Estimated by a model fitted to DFT

## Hf0.5Zr0.5O2 in hafnia's polar orthorhombic form, with Hf and Zr in alternate (001) planes, W in place of one Zr atom beside N substituting for O
ML-estimated HSE06 results
energy released by the reaction N_O(-1) + W_Zr(+2) → N_O–W_Zr(+1): 1.41 eV

## polar orthorhombic HfO2, As on O's site next to Mn on Hf's site
ML-predicted HSE06 results
charge-conserving binding energy for As_O(-1) + Mn_Hf(-1) → As_O–Mn_Hf(-2): 0.83 eV

## cubic Y2O3 in Ia-3, Fe at an interstitial site immediately neighbouring the Si_O substitutional defect
ML-HSE06 results
pair binding energy at total charge +4: 0.43 eV

## wurtzite AlN, Sc_Al substitution beside a Mg_Al substitution
surrogate HSE06 results
binding energy (positive if they attract) (Fermi level at mid-gap): 0 eV

## C in Fd-3m, complex of the Ca_C substitutional defect and In occupying one C site at nearest-neighbour separation
ML-estimated HSE06 results
binding energy with pair and constituents neutral: 5.8 eV

## 3C-SiC in F-43m, substitutional beryllium on the silicon sublattice next to oxygen at a silicon site
ML-HSE06 results
binding energy, neutral complex from neutral partners: 2.82 eV

## bixbyite In2O3, N-on-O substitution immediately neighbouring the Lu_In substitutional defect
ML-HSE06 results
energy released by the reaction Lu_In(0) + N_O(+2) → Lu_In–N_O(+2): 0.11 eV

## β-Ga2O3, complex of beryllium at a gallium site and an Y_Ga substitution
ML-HSE06 results
pair binding energy for a Fermi level at mid-gap: 0.26 eV

## argutite (GeO2), Be on Ge's site next to interstitial H
ML-predicted HSE06 results
binding energy of the complex formed via Be_Ge(-2) + H_i(+1) → Be_Ge–H_i(-1): 1.68 eV

## wurtzite GaN in P63mc, 1NN complex of Y occupying one Ga site with P substituting for N
surrogate HSE06 results
energy lowering upon pairing, P_N(+1) + Y_Ga(0) + 3 h⁺ → P_N–Y_Ga(+4): 0.2 eV

## monoclinic ZrO2, Cr_i interstitial beside Y at a Zr site
ML-HSE06 results
binding energy evaluated at the conduction band's bottom: 0.01 eV

## hexagonal BN, C on B's site next to interstitial F
ML-HSE06 results
binding energy evaluated at the conduction band's bottom: 0.15 eV

## β-Si3N4, Hf_Si-Na_i complex
ML-predicted HSE06 results
binding energy (positive if they attract) (Hf_Si(-1) + Na_i(+1) → Hf_Si–Na_i(0)): 1.02 eV

## silicon, Au_Si substitution paired with a Be atom at an interstitial site
surrogate HSE06 results
binding energy of the pair in charge state +1: 1.35 eV

## zinc-blende GaP, Cd on Ga's site next to In on Ga's site
ML-estimated HSE06 results
binding energy (positive if they attract) (between neutral defects): -0.01 eV

## α-Al2O3, Ga_Al-Sr_Al complex
estimated HSE06 results
binding energy (positive if they attract) (Ga_Al(-2) + Sr_Al(-1) → Ga_Al–Sr_Al(-3)): -0.48 eV

## InGaZnO4 in P2/m, Zr substituting for Ga beside Ta on the Zn site, an ordered alloy
ML-estimated HSE06 results
fixed-charge binding energy (q = +2): -0.09 eV

## zircon-type HfSiO4, Ta replacing a Hf atom beside Na in place of one Si atom
surrogate HSE06 results
binding energy (positive if they attract) (Na_Si(-3) + Ta_Hf(0) → Na_Si–Ta_Hf(-3)): 0.44 eV

## rutile SnO2, Na on Sn's site next to Zr on Sn's site
ML-estimated HSE06 results
binding energy (positive if they attract) (Na_Sn(-1) + Zr_Sn(0) → Na_Sn–Zr_Sn(-1)): 0.73 eV

## rhombohedral LaAlO3, W_La substitutional defect directly beside Mg on the La sublattice
ML-predicted HSE06 results
complex binding energy for total charge +1: 0.51 eV

## fluorite CaF2, first-neighbour pair formed by an extra Ca atom between lattice sites and the Al_Ca substitutional defect
estimated HSE06 results
energy lowering upon pairing, Al_Ca(-1) + Ca_i(+1) → Al_Ca–Ca_i(0): 1.81 eV

## cubic CeO2, beryllium replacing a cerium atom paired with tungsten substituting for cerium
ML-HSE06 results
binding energy, neutral complex from neutral partners: 4.25 eV

## litharge-type SnO, complex of Mg on the Sn sublattice and Sc on the Sn sublattice at nearest-neighbour separation
ML-HSE06 results
pair binding energy at total charge +1: 0.12 eV

## tungstenite (WS₂) in P6₃/mmc, no. 194, vanadium interstitial complexed with Cd on the W site
ML-estimated HSE results
complex binding energy for Cd_W (q = -1) + vanadiumᵢ (q = +2) → (Cd_W–vanadiumᵢ) (q = +1) (> 0 is attractive): 1.74 eV

## bulk 2H-MoS2, substitutional Ge on the Mo site in the first coordination shell of the La_Mo substitutional defect
surrogate HSE06 results
binding energy of the pair in charge state -2: 0.12 eV

## alpha-quartz SiO2 in P3221, complex of yttrium on the silicon site and a Be_i interstitial
ML-estimated HSE06 results
pair binding energy at total charge +1: 3.27 eV

## zinc-blende CdTe in F-43m, one Cu atom in an interstitial position immediately neighbouring Ag substituting for Cd
estimated HSE06 results
complex binding energy for total charge 0: 0.47 eV

## anatase TiO2, nearest-neighbor pair of Y at a Ti site and Fe substituting for Ti
ML-predicted HSE06 results
binding energy (positive if they attract) (Fe_Ti(+1) + Y_Ti(0) → Fe_Ti–Y_Ti(+1)): 0.33 eV

## tetragonal SrTiO3, nearest-neighbour pair of S on the O sublattice and one N atom in place of a host O atom
estimated HSE06 results
binding energy, neutral complex from neutral partners: 0.1 eV

## zinc-blende GaAs, P at a site normally held by Ga next to an interstitial As atom
ML-HSE06 results
binding energy for E_F pinned at the valence band's top: 0.09 eV

## zinc-blende InP, S atom occupying a P site beside Ga substituting for P
surrogate HSE06 results
complex binding energy with E_F at the conduction band's bottom: 0.55 eV

## In0.5Ga0.5As, with In and Ga in alternate (001) planes (the real alloy is mostly random), iron in place of one gallium atom next to tantalum at an indium site
ML-predicted HSE06 results
neutral binding energy: 0.65 eV